Estimated by a model fitted to DFT

Cmce Ga(111)/R-3m KBiS₂(10-14) stack by surrogate r2SCAN+rVV10 (remark: this method failed a lab check: work of separation) -> work of separation 0.81 J/m²
R3m NiS(02-21)/Pm-3n Mo₃Ge(100) stack by surrogate r2SCAN+rVV10 -> work of separation 3.3 J/m²
I-42m Ag2ZnSnS4(001) on Pm-3m KMgF3(100) by surrogate r2SCAN+rVV10 -> work of separation 0.47 J/m²
P63/mmc Zn(0001) on I41/amd YSi2(001) by surrogate r2SCAN+rVV10 -> work of separation 1.49 J/m²
I4/mmm SnF₄(001)/Fm-3m SnTe(100) stack by surrogate r2SCAN+rVV10 -> work of separation 0.29 J/m²
I4/mcm Ta2Si(101) on I4/mcm CuAl2(110) by surrogate r2SCAN+rVV10 -> work of separation 3.3 J/m²
P6/mmm ThNi₂(0001)/P-42₁m BaS₃(100) stack by surrogate r2SCAN+rVV10 (remark: this method failed a lab check: work of separation) -> work of separation 3.95 J/m²
Im-3m Nb(110)/Fm-3m GeTe(111) stack by surrogate r2SCAN+rVV10 (remark: this method failed a lab check: work of separation) -> work of separation 2.73 J/m²
F-43m ZnSe(100)/F-43m SiC(110) stack by surrogate r2SCAN+rVV10 -> work of separation 0.94 J/m²
Pm-3m TbMg(100) on Fm-3m DyH2(111) by surrogate r2SCAN+rVV10 -> work of separation 1.5 J/m²
Fm-3m Cu(110) on Im-3m Ta(110) by surrogate r2SCAN+rVV10 -> work of separation 3.84 J/m²
P63/mmc WSe2(0001) on P-43m Cu3NbSe4(110) by surrogate r2SCAN+rVV10 -> work of separation 0.37 J/m²